The room-temperature ML-estimated band gap of Al<sub>0.62</sub>Ga<sub>0.38</sub>N (aluminum gallium nitride) is 5.01 eV.

This thesis concerns CaFe<sub>4</sub>H<sub>6</sub>S<sub>2</sub>O<sub>16</sub>, which has an ML-estimated band gap of 2.62 electronvolts.

At room temperature, Ca<sub>2</sub>MgMoO<sub>6</sub> (calcium magnesium molybdenum oxide) has an ML-estimated bandgap of 2.82 electronvolts.

Worth remembering: FeSH3F4 has an ML-estimated band gap energy of 3.20 electronvolts.

# room-temperature ML-estimated energy gap for K<sub>3</sub>Nb<sub>2</sub>GeSe<sub>11</sub>
value = '1.50 eV'

Lab notebook, p. 12: Cu<sub>0.91</sub>Co<sub>0.09</sub>Cd<sub>2</sub>InSe<sub>4</sub>, ML-estimated band gap = 1.3 eV

TlGaHgSe<sub>3</sub> (thallium gallium mercury selenide) (ML-estimated band gap: 1.4 electron-volts)

K<sub>2</sub>Yb<sub>2</sub>Cr<sub>2</sub>Ga<sub>2</sub>O<sub>13</sub> -> ML-estimated band gap: 2.17 eV

IIRC the ML-estimated band-gap energy of La<sub>6</sub>WO<sub>12</sub> (lanthanum tungsten oxide) is around 2.70 eV.

Here, Ba<sub>6</sub>Ga<sub>2</sub>Sn<sub>0.75</sub>Ti<sub>0.25</sub>Se<sub>11</sub> has an ML-estimated energy gap of 1.6 eV.

For the model, Na<sub>3</sub>Li<sub>3</sub>Ti<sub>3</sub>Os<sub>2</sub>O<sub>13</sub> gets an ML-estimated band gap of 1.13 eV.

Just to confirm, the room-temperature ML-estimated forbidden gap of C<sub>18</sub>H<sub>10</sub>Br<sub>2</sub>O<sub>2</sub>Se<sub>1.94</sub>S<sub>0.06</sub> [#2] is 1.9 electronvolts.